Estimates from a network trained on simulations for materials that may not exist

compound & space group & method & lowest plasmon energy [eV] \\
\hline
Ti$_{2}$AsSe & I4$_{1}$/amd, No. 141 & ML-r2SCAN+rVV10 & 20.1 \\